crystal & functional & remark & result \\
\hline
melt-quenched amorphous MgSiYOx (Mg:Si:Y = 56:28:16) & ML-r2SCAN meta-GGA & a learned potential made the glass & estimated bandgap with tail states 4.17 eV \\
amorphous S80Mg20 oxynitride with 32% N & ML-HSE06 hybrid DFT & a learned potential made the glass & estimated bandgap with tail states 4.17 eV \\
melt-quenched amorphous Si-Al-O-N (cation ratio Si:Al = 73:27, N/(N+O) = 0.33) & ML-r2SCAN meta-GGA & a learned potential made the glass & estimated bandgap with tail states 3.76 eV \\
melt-quenched amorphous Ge–Se–S (20 at.% Ge, 16 at.% Se and 64 at.% S) & ML-r2SCAN+D3 & a learned potential made the glass & estimated bandgap without tail states 2.26 eV \\
melt-quenched amorphous SrAlSiOx (Sr:Al:Si = 57:26:17) & ML-r2SCAN meta-GGA & a learned potential made the glass & estimated bandgap with tail states 3.73 eV \\
melt-quenched amorphous gallium tantalum oxide (Ta/(Ga+Ta) = 0.2) & ML-r2SCAN meta-GGA & a learned potential made the glass & estimated bandgap with tail states 3.53 eV \\
melt-quenched amorphous Ge–As–Te–S (22 at.% Ge, 16 at.% As, 31 at.% Te and 31 at.% S) & ML-r2SCAN+D3 & a learned potential made the glass & estimated bandgap without tail states 1.33 eV \\
melt-quenched amorphous Si–As–Se (15 at.% Si, 28 at.% As and 57 at.% Se) & ML-r2SCAN+D3 & a learned potential made the glass & estimated bandgap without tail states 1.95 eV \\
melt-quenched amorphous SiLaOx (Si:La = 52:48) & ML-HSE06 hybrid DFT & a learned potential made the glass & estimated bandgap with tail states 5.73 eV \\
amorphous Si50Al42Sr8 oxide & ML-HSE06 hybrid DFT & a learned potential made the glass & estimated bandgap with tail states 5.61 eV \\
melt-quenched amorphous Si-Ta-Sr-O-N (cation ratio Si:Ta:Sr = 72:21:7, N/(N+O) = 0.27) & ML-r2SCAN meta-GGA & a learned potential made the glass & estimated bandgap with tail states 2.60 eV \\
melt-quenched amorphous SiTaYTiOx (Si:Ta:Y:Ti = 42:36:11:11) & ML-r2SCAN meta-GGA & a learned potential made the glass & estimated bandgap with tail states 3.49 eV \\
melt-quenched amorphous As–Sb–S (21 at.% As, 44 at.% Sb and 35 at.% S) & ML-r2SCAN+D3 & a learned potential made the glass & estimated bandgap without tail states 1.28 eV \\
melt-quenched amorphous Ge–As–Te (25 at.% Ge, 10 at.% As and 65 at.% Te) & ML-HSE06 hybrid DFT & a learned potential made the glass & estimated bandgap without tail states 1.28 eV \\
melt-quenched amorphous As–Te (31 at.% As and 69 at.% Te) & ML-HSE06 hybrid DFT & a learned potential made the glass & estimated bandgap without tail states 1.25 eV \\
amorphous As17Te10Si4S35Se34 & ML-r2SCAN+D3 & a learned potential made the glass & estimated bandgap without tail states 1.66 eV \\
melt-quenched amorphous Tm–Si–Se (7 at.% Tm, 10 at.% Si and 83 at.% Se) & ML-r2SCAN+D3 & a learned potential made the glass & estimated bandgap without tail states 1.68 eV \\
amorphous Ge16Ga21Te52Si11 & ML-r2SCAN+D3 & a learned potential made the glass & estimated bandgap without tail states 1.26 eV \\
melt-quenched amorphous Si-Sc-O-N (cation ratio Si:Sc = 59:41, N/(N+O) = 0.07) & ML-HSE06 hybrid DFT & a learned potential made the glass & estimated bandgap with tail states 4.88 eV \\
melt-quenched amorphous Si–Sb–Se–S (16 at.% Si, 20 at.% Sb, 46 at.% Se and 18 at.% S) & ML-HSE06 hybrid DFT & a learned potential made the glass & estimated bandgap without tail states 2.51 eV \\
amorphous As42Sr35Y23 oxide & ML-r2SCAN meta-GGA & a learned potential made the glass & estimated bandgap with tail states 3.73 eV \\
melt-quenched amorphous Si-Sr-Al-O-N (cation ratio Si:Sr:Al = 38:32:30, N/(N+O) = 0.08) & ML-HSE06 hybrid DFT & a learned potential made the glass & estimated bandgap with tail states 4.57 eV \\
melt-quenched amorphous Ta–Se (23 at.% Ta and 77 at.% Se) & ML-HSE06 hybrid DFT & a learned potential made the glass & estimated bandgap without tail states 2.03 eV \\
melt-quenched amorphous silicon tantalum yttrium oxide (Ta/(Si+Ta+Y) = 0.2, Y/(Si+Ta+Y) = 0.04) & ML-r2SCAN meta-GGA & a learned potential made the glass & estimated bandgap with tail states 4.16 eV \\